# Surrogate-model predictions for materials that may not exist

When rubidium lanthanum cerium oxide (Rb3La2CeO6) in C2/m (at 300 K) is calculated with ML-r2SCAN+U, the isotopically pure κph is 2.9 W m-1 K-1.

We ran ML-r²SCAN on Nd2MoTe4O14 in P-1 (at 300 K) and found that its isotopically pure κph is 1.3 W m-1 K-1.